Estimates, from a fitted model

Columns: ML-estimated elastic constant C11 [GPa]; ML-estimated formation enthalpy [eV/atom]
Fm-3m Zn2S, 90, -0.47
MgSn, 69, -0.20
HfO (hafnium monoxide), 399, -2.80
Nb0.29N0.71, 458, -0.56
P63/mmc F2, 6.7, -0.22
InTlC3O5, 60, -1.15
Cu2Ni, 220, -0.01
Sr0.9Ca0.1BrF, 89, -3.39
KRhF4, 109, -2.28
Pd0.65V0.35, 297, -0.19
Sn6Mo7WC11, 333, 0.06
RbNaMoO4, 59, -2.20
Hf0.14V0.86, 191, -0.05
SmRu4Sb12, 175, -0.35
HfSb, 152, -0.73
NaCdF3, 116, -2.62
N1.3S0.7, 14.3, 0.68
Fm-3m Fe0.57Ni0.43, 179, -0.04
Fe4CrSiS2, 213, -0.42
Zn2GeS4, 78, -0.79
Be2CO4, 194, -2.44
CsRbCl2, 36.9, -2.27
K3AgCr2O8, 53, -1.79
CuTiCa, 89, -0.05